Within ML-DFT-r2SCAN, the (0001) surface plane of Y<sub>6</sub>RhTe<sub>2</sub> (P-3m1) is found to have a work function Φ of 3.29 eV. Within ML-DFT-r2SCAN, Ag<sub>2</sub>TcF<sub>8</sub> (P-3m1) is found to have an estimated band-gap energy of 0.00 eV. Ba2LaGaTe5 (P-1) was studied in ML-DFT-HSE06, where its estimated band-gap energy equals 1.57 eV. Gd<sub>3</sub>FeGaS<sub>7</sub> (P6<sub>3</sub>) was studied in ML-r2SCAN and HSE06, where its static dielectric constant κ equals 16.9. Within ML-r2SCAN and r2SCAN+rVV10, MgZnGe2P4 (I-4) is found to have a static dielectric constant κ of 11.4. Within ML-r2SCAN+rVV10, VPH<sub>4</sub>C<sub>5</sub>O<sub>3</sub> (Cc) is found to have an estimated band-gap energy of 2.37 eV. Within ML-r2SCAN+rVV10, 2L-CrAgP<sub>2</sub>Se<sub>6</sub> (remark: this method failed a lab check) is found to have a reversible work of separation per unit interface area of 0.262 J/m2. Within ML-r2SCAN+rVV10, K<sub>2</sub>Pt<sub>2</sub>SeO<sub>5</sub> (P-1) is found to have an elastic shear modulus of 18.9 GPa. the hexagonal Nd(0001)/orthorhombic MoO<sub>3</sub>(100) interface was studied in ML-r2SCAN+rVV10 (remark: this method failed a lab check), where its work of separation (WoS) equals 4.76 J/m2. La<sub>3</sub>AlS<sub>6</sub> (Cmc2<sub>1</sub>) was studied in ML-DFT-r2SCAN, where its static dielectric constant κ equals 13.0. RbNaZn<sub>2</sub>O<sub>3</sub> (P4<sub>2</sub>mc) was studied in ML-DFT-r2SCAN, where its hole effective mass m<sub>p</sub>* equals 2.19 m_0. Within ML-DFT-r2SCAN, amorphous Si57Sc25Ta18 oxynitride with 30% N (remark: a learned potential made the glass) is found to have an E<sub>form</sub> of -2.47 eV per atom. a film of Ag(001) on GeO<sub>2</sub>(0001) (quartz type) was studied in ML-r2SCAN+rVV10 with HSE06 band edges, where its φ<sub>Bn</sub> equals 0.22 eV. Within ML-DFT-r2SCAN, a film of crystalline Zr<sub>3</sub>Nb on a-ZrO<sub>2</sub>, interfacial oxygen 4.5 nm⁻² (remark: a learned potential made the glass) is found to have an unrelaxed work of adhesion of 3.63 J/m2. Within ML-DFT-r2SCAN, Mn<sub>12</sub>AlGa<sub>6</sub>Cu<sub>9</sub> (C2/m) is found to have a formation energy of -0.14 eV per atom. Within ML-DFT-r2SCAN, the (001) surface of Pd2Si (I4/mmm) is found to have a work function Φ of 4.59 eV.